| Crystal | Symmetry | Theory | Predicted E_gap [eV] |
|---|---|---|---|
| monoclinic Ba3SrNp2WN5O5 | P2_1/c | ML-DFT (PBEsol) | 0.20 |